Calculated results with some random noise added

| Formula | Case | Theory | Remark | Result |
|---|---|---|---|---|
| monoclinic HfO2 | complex of an oxygen vacancy and barium incorporated on the hafnium sublattice (V_{O}–Ba_{Hf}) | approximate HSE06 | the host may rearrange around Ba_Hf–v_O(+2); a lower state of Ba_Hf–v_O(+2) may be missing | charge-state transition level (2+/0) referenced to the VBM 1.09 eV |
| diamond (C) | complex of a substitutional oxygen atom and a substitutional magnesium atom (O_{C}–Mg_{C}) | approximate HSE06 | - | charge-state transition level (-/2-) referenced to the VBM 3.47 eV |